{"compound": "(211) Cr3Cu surface", "space_group": "Pm-3n", "method": "ML-RPBE", "adsorption energy of CO calculated with the RPBE functional [eV]": -1.9}
{"compound": "(110) Os2WZn surface", "space_group": "Fm-3m", "method": "ML-RPBE", "adsorption energy of CO calculated with the RPBE functional [eV]": -2.0}